Values estimated by a neural network for real and hypothetical materials.

formula  theory  remark  work of separation [J m-2]
Ag(111) [Fm3̄m]/Sb₂Te₃(0001) [R3̄m] stack  ML-r2SCAN+rVV10  this method failed a lab check  0.79
P-4m2 Ga2AsP(112) [zincblende (110)] on P21/c LaTaO4(001)  ML-r2SCAN+rVV10  this method failed a lab check  0.95
GaSe(0001) [P6₃/mmc]/MoS₂(0001) [R3m] stack  ML-r2SCAN+rVV10  this method failed a lab check  0.26
Lu₂Si₂O₇(110) [C2/m]/SrO(100) [Fm3̄m] stack  ML-r2SCAN+rVV10  this method failed a lab check  1.14
WB(001) [I4₁/amd]/ZnO(101̄0) [P6₃mc] stack  ML-r2SCAN+rVV10  this method failed a lab check  1.81
Fe(110) [Im3̄m]/LaH₂(110) [Fm3̄m] stack, lattice match 3  ML-r2SCAN+rVV10  this method failed a lab check  2.04
ZnF₂(101) [P4₂/mnm]/Na₂PtO₂(011) [Immm] stack, lattice match 4  ML-r2SCAN+rVV10  this method failed a lab check  0.84
Nb₂AlC(0001) [P6₃/mmc]/NdMg₂(111) [Fd3̄m] stack  ML-r2SCAN+rVV10  this method failed a lab check  2.97
I4/mcm V5Si3(110) on Cmcm SrSn(010)  ML-r2SCAN+rVV10  this method failed a lab check  1.63
Mg₂GeO₄(111) [Fd3̄m]/SnO₂(101) [P4₂/mnm] stack  ML-r2SCAN+rVV10  this method failed a lab check  2.63
Ti(0001) [P6₃/mmc]/WSe₂(0001) [P6₃/mmc] stack  ML-r2SCAN+rVV10  this method failed a lab check  1.52
FePd(001) [P4/mmm]/MnTe(112̄0) [P6₃/mmc] stack  ML-r2SCAN+rVV10  this method failed a lab check  2.07
I4/mcm Ta2Si(112) on R-3m KSmS2(0001)  ML-r2SCAN+rVV10  this method failed a lab check  0.48
AlSb(110) [F4̄3m]/Ti₃AlC₂(0001) [P6₃/mmc] stack  ML-r2SCAN+rVV10  this method failed a lab check  2.73
Pt(111) [Fm3̄m]/InGaZnO₄(112̄0) [R3m] stack  ML-r2SCAN+rVV10  this method failed a lab check  1.56
BaZnOS(110) [Cmcm]/Cu₂HgSiTe₄(001) [I4̄2m] stack  ML-r2SCAN+rVV10  this method failed a lab check  0.81
Fd-3m La2Zr2O7(110) on Pnma BaCu2Se2(001)  ML-r2SCAN+rVV10  this method failed a lab check  0.85
Pnma Sb2S3(100) on P41212 TeO2(110)  ML-r2SCAN+rVV10  this method failed a lab check  0.31
PtSi(101) [Pnma]/ZrS₂(0001) [P3̄m1] stack  ML-r2SCAN+rVV10  this method failed a lab check  0.74
Cu₂CdSnTe₄(001) [I4̄2m]/HfS₃(001) [P2₁/m] stack, lattice match 2  ML-r2SCAN+rVV10  this method failed a lab check  0.26
Tm(0001) [P6₃/mmc]/La₂GeI₂(0001) [R3̄m] stack  ML-r2SCAN+rVV10  this method failed a lab check  0.96
Nb(110) [Im3̄m]/YOF(0001) [R3̄m] stack  ML-r2SCAN+rVV10  this method failed a lab check  0.60
ZrB₂(112̄0) [P6/mmm]/Rb₂O(111) [Fm3̄m] stack  ML-r2SCAN+rVV10  this method failed a lab check  0.91
HfRu(110) [Pm3̄m]/BaHCl(101) [P4/nmm] stack  ML-r2SCAN+rVV10  this method failed a lab check  1.33